These calculated values have been blurred a little, so none is exact

{"formula": "monoclinic hafnium(IV) oxide", "case": "vacancy on the Hf sublattice neighboring a W atom occupying a Hf lattice site", "xc": "approximate DFT-HSE06", "remark": "W_Hf–v_Hf can rearrange into a lower defect; v_Hf(-4) may not be converged", "association energy ((W_Hf–V_Hf)′′ formed from W_Hf^{••} + V_Hf′′′′, positive if bound) [eV]": 2.93}